Machine-learning estimates, not calculations

- ZrRu(111)/rhombohedral Al2O3(0001): ML-r2SCAN+rVV10 (remark: this method failed a lab check: work of separation) ideal work of separation (W_sep) 3.42 J/m2
- Pbcn Mo2C(010) on I-42d CuInSe2(101): ML-r2SCAN+rVV10 (remark: this method failed a lab check: work of separation) ideal work of separation (W_sep) 2.38 J/m2
- NiTe2(0001)/Ag2MoO4(111): ML-r2SCAN+rVV10 (remark: this method failed a lab check: work of separation) ideal work of separation (W_sep) 0.58 J/m2
- interface between Zr(0001) and N-terminated tungsten carbide-type TaN(10−12): ML-r2SCAN+rVV10 (remark: this method has passed no lab check, and failed one on pairs that react) separation work 4.4 J/m2